Within ML-r²SCAN, MgSb3O7 in Pnma is found to have a states at Fermi level of 0.137 per eV per atom.

Li₂BaMnV₂O₈ in #2 was studied in ML-r2SCAN+U shifted to the HSE06 gap, where its birefringence at long wavelengths equals 0.043.